Machine-learning estimates, not calculations

estimated r2SCAN+rVV10 gives hexagonal Co(10-10) with a cubic SrHg(110) overlayer an interface separation energy of 2.4 J m⁻². estimated r2SCAN+rVV10 predicts that a film of Li(110) on MoB2(01−12) (remark: this method has passed no lab check, and failed one on pairs that react) has a work of interfacial separation per unit area of 2.98 J m⁻².